formula & space group & functional & result \\
\hline
bismuth orthoborate & P21/c, #14 & ML-r2SCAN & formation energy with SOC -1.90 eV per atom \\
SrTiTeO6 & P-31c, #163 & ML-r2SCAN & cv at 298 K 0.462 J/g·K \\
CaV5C5 & C2/m & ML-r2SCAN & characteristic Debye temperature Θ 770 K \\
Nb2Mg2CuAu2Zn & P-4m2, #115 & ML-r2SCAN & V/N 16.4 Å³/atom \\